Estimated by a model fitted to DFT

crystal & method & remark & work of separation [J/m²] \\
\hline
Ni$_3$Sn$_4$(100) [C2/m] on top of SrTiN$_2$(001) [P4/nmm] & ML-predicted r2SCAN+rVV10 & this method failed a lab check: work of separation & 1.91 \\
Mn$_5$Ge$_3$(10$\bar{1}$0) [P6$_3$/mcm] on top of AlInAs$_2$(100) [P$\bar{4}$m2] [zincblende (110)] & ML-predicted r2SCAN+rVV10 & this method failed a lab check: work of separation & 1.46 \\
V$_2$GaC(0001) [P6$_3$/mmc] on top of CuInO$_2$(01$\bar{1}$2) [R$\bar{3}$m] & ML-predicted r2SCAN+rVV10 & this method failed a lab check: work of separation & 2.91 \\
LaH$_2$(110) [Fm$\bar{3}$m] on top of Pt$_2$Ge$_3$(201) [Pnma] & ML-predicted r2SCAN+rVV10 & - & 1.83 \\
Fd-3m LiZn(111) on I4/mmm Gd2BiO2(101) & ML-predicted r2SCAN+rVV10 & - & 1.29 \\
Ta$_2$Si(211) [I4/mcm] on top of Nb$_2$AlC(0001) [P6$_3$/mmc] & ML-predicted r2SCAN+rVV10 & - & 5.01 \\
LaPO$_4$(001) (monazite structure)–Hf(0001) interface & ML-predicted r2SCAN+rVV10 & this method failed a lab check: a work of adhesion's change between two substrates & 1.39 \\
SrTiO$_3$(100) [Pm$\bar{3}$m] on top of SrSe(100) [Fm$\bar{3}$m] & ML-predicted r2SCAN+rVV10 & - & 0.71 \\
Co$_2$Si(001) [Pnma] on top of VB$_2$(10$\bar{1}$1) [P6/mmm] & ML-predicted r2SCAN+rVV10 & - & 3.67 \\
La$_2$O$_3$(0001) [P$\bar{3}$m1] on top of Ba$_2$PCl(10$\bar{1}$4) [R$\bar{3}$m] & ML-predicted r2SCAN+rVV10 & - & 0.74 \\
Ta(110) on TaN-ended TaN(11−21) (ε-TaN structure) & ML-predicted r2SCAN+rVV10 & this method has passed no lab check, and failed one on pairs that react & 4.29 \\
TaN(11$\bar{2}$0) (ε-TaN structure)–Mg(0001) interface & ML-predicted r2SCAN+rVV10 & this method has passed no lab check, and failed one on pairs that react & 2.03 \\
Cd(0001) [P6$_3$/mmc] on top of PaIr$_3$(100) [Pm$\bar{3}$m] & ML-predicted r2SCAN+rVV10 & - & 3.03 \\
HfRu(100) [Pm$\bar{3}$m] on top of Ba$_2$PCl(10$\bar{1}$4) [R$\bar{3}$m] & ML-predicted r2SCAN+rVV10 & this method failed a lab check: work of separation & 2.09 \\
NbC(100) [Fm$\bar{3}$m] on top of Cu$_3$VSe$_4$(110) [P$\bar{4}$3m] & ML-predicted r2SCAN+rVV10 & this method failed a lab check: work of separation & 1.01 \\
LaInO$_3$(001) (orthorhombic perovskite structure)–Cd(0001) interface & ML-predicted r2SCAN+rVV10 & this method failed a lab check: a work of adhesion's change between two substrates & 0.72 \\
Pd$_2$B(110) [Pnnm] on top of TiS$_3$(10$\bar{1}$) [P2$_1$/m] & ML-predicted r2SCAN+rVV10 & this method failed a lab check: work of separation & 1.11 \\
VTc(111) [Pm$\bar{3}$m] on top of Fe$_2$B(001) [I4/mcm] & ML-predicted r2SCAN+rVV10 & - & 4.97 \\
In(101) [I4/mmm] on top of SrAg$_5$(10$\bar{1}$0) [P6/mmm] & ML-predicted r2SCAN+rVV10 & - & 1.46 \\
LaTaO$_4$(001) [P2$_1$/c] on top of La$_2$Zr$_2$O$_7$(110) [Fd$\bar{3}$m] & ML-predicted r2SCAN+rVV10 & - & 1.37 \\
CoSi$_2$(110) [Fm$\bar{3}$m] on top of Ba$_4$Sb$_2$O(101) [I4/mmm] & ML-predicted r2SCAN+rVV10 & this method failed a lab check: work of separation & 1.31 \\
MgB$_9$N(0001) [R$\bar{3}$m] on top of Cr$_2$O$_3$(01$\bar{1}$2) [R$\bar{3}$c] & ML-predicted r2SCAN+rVV10 & - & 2.19 \\
TiRe(100) [Pm$\bar{3}$m] on top of Ti$_2$O$_3$(11$\bar{2}$0) [R$\bar{3}$c] & ML-predicted r2SCAN+rVV10 & - & 3.07 \\
ZrSi$_2$(021) [Cmcm] on top of LaOF(101) [P4/nmm] & ML-predicted r2SCAN+rVV10 & this method failed a lab check: work of separation & 1.06 \\